{"compound": "Ga1 O3 Sc1 (110)", "space_group": "Pnma", "system": "from the bulk band edges", "method": "ML-hybrid DFT (HSE06)", "conduction band minimum below the vacuum level [eV]": 2.0}